Estimates, from a fitted model

# ML-estimated polycrystalline shear modulus [GPa]; ML-estimated mean atomic volume [Å³]; ML-estimated energy of formation [eV per atom]
Ta6Ni7 | 90, 14.02, -0.26
Ba0.4Sm2Co2Cu0.6O7 | 80, 11.44, -2.5
Ti6AlSbC4 | 120, 12.92, -0.9
Mg3Pd2 | 34, 17.83, -0.57
Zr2NiN | 90, 14.73, -1.2
SrSi0.97Ge0.03 | 33, 27.7, -0.53
TbRh2B2N | 74, 12.10, -0.8
Co0.94Zn0.06 | 80, 11.36, -0.01
Y3AlO6 | 73, 13.15, -3.8
CdAg4Ti2S7 | 18, 20.3, -0.75
ZnAlAg2 (Fm-3m) | 29, 15.99, -0.08
Eu3Sn5 | 26, 28.6, -0.70
ErGa3B4O12 | 75, 9.47, -2.7
Ti0.3Cr2.7Sn | 64, 14.72, -0.03
In0.9Ga0.1As | 30, 27.3, -0.30
B0.01C0.99 | 490, 5.84, -0.02
Rb4FeHg2F10 | 14, 17.90, -2.4
TiWO5 | 40, 14.84, -2.6
Cs3S (I-4) | 2.2, 66.2, -0.9
K5Co3F11 | 27, 15.04, -2.7
HO4Tb3 | 72, 13.30, -3.4
SrTb2Ga2S7 | 28, 22.6, -1.8
Nd2Al2CO7 | 78, 11.42, -3.3
GeRh2C | 73, 12.55, -0.24